A fitted model's guesses for known or invented materials:

According to ML-DFT-r2SCAN, the (10-1) surface of Fe6Si2Al (space group C2/m) has a work function of 4.39 eV.
According to ML-DFT-r2SCAN, a-SiAlTaOxNy (Si:Al:Ta = 52:28:20, O:N = 84:16) (remark: a learned potential made the glass) has a formation energy of -2.61 eV/atom.
At the ML-r2SCAN+rVV10 with HSE06 band edges level, the InGa₃N₄(010) [wurtzite (11-20)]/tetragonal HfO₂(001) heterojunction shows a valence offset (film less substrate) of 2.15 eV.
According to ML-DFT-r2SCAN, Li₅Tb₄Si₄O₁₆F (space group I4̄, no. 82) (at 300 K) has an isotopically pure lattice thermal conductivity of 3.3 W/(m K).
According to ML-DFT-r2SCAN, Cs₂Mn₂AuAlAs₄(010) surface (space group C222, no. 21) has a surface energy of 0.25 J/m².
According to ML-DFT-r2SCAN, amorphous Mo85Co15 (remark: a learned potential made the glass; the modulus is about 15% above a fully relaxed glass's) has a Young's modulus of 167 GPa.
At the ML-DD-RSH-CAM level, interstitial H in SrCuAs (space group P63/mmc) (remark: further charges may be stable) shows a transition level above valence band (0/-1) of 0.00 eV.
At the ML-DFT-r2SCAN level, KMg(NH₂)₃(010) surface (space group P2₁/c, no. 14) (from the bulk band edges) shows an ionization potential of 4.01 eV.